# Properties predicted by machine learning for materials that may not exist (not simulated directly)

compound & symmetry & system & method & remark & result \\
\hline
Na$_3$NiO$_3$ & P$\bar{1}$ & - & ML-r2SCAN & - & predicted energy gap 1.3 eV \\
ScTi2C2 & I4 & - & ML-r2SCAN & - & E$_f$ -0.8 eV/atom \\
a-HfO$_2$–largely disordered PdTa interface, with 4.5 O/nm² at the interface & - & - & ML-r2SCAN & a learned potential made the glass; this method failed a lab check & EWF 4.2 eV \\
CdS/GaAs0.1875Sb0.8125 on InP(001) & - & - & ML-HSE06+SOC & this method failed a lab check & CBM of GaAs$_{0.1875}$Sb$_{0.8125}$ relative to CdS 0.6 eV \\
BaLaAuS$_3$ & Cmcm & - & ML-r2SCAN & - & r2SCAN electronic dielectric constant 6.3 \\
a-GaGeAsTeSe (atomic ratio Ga:Ge:As:Te:Se = 13:26:9:30:22) & - & - & ML-HSE06 & a learned potential made the glass & predicted bandgap without tail states 1.6 eV \\
In$_{0.1875}$Al$_{0.625}$Ga$_{0.1875}$As/In$_{0.25}$Al$_{0.75}$As$_{0.5}$P$_{0.5}$ heterojunction on GaAs(001) & - & - & ML-HSE06+SOC & this method failed a lab check & CBM of In$_{0.25}$Al$_{0.75}$As$_{0.5}$P$_{0.5}$ relative to In$_{0.1875}$Al$_{0.625}$Ga$_{0.1875}$As -0.2 eV \\
Hf4Sn3GeO16 & P-42m & - & ML-HSE06 & - & predicted energy gap 4.8 eV \\
CaAl$_2$Se$_4$ & I$\bar{4}$2m & - & ML-r2SCAN+rVV10 & - & conduction-band effective mass 0.3 m₀ \\
CoTi3 & P4/mmm & (102) surface & ML-RPBE & - & DFT-RPBE OH adsorption energy -2.1 eV \\
Ba(110)/KBr(110) & - & - & ML-r2SCAN+rVV10 with HSE06 band edges & - & n-type SBH 0.6 eV \\
GaAs(110)/SnTe(110) heterojunction & - & - & ML-r2SCAN+rVV10 with HSE06 band edges & - & VBM of GaAs relative to SnTe -0.5 eV \\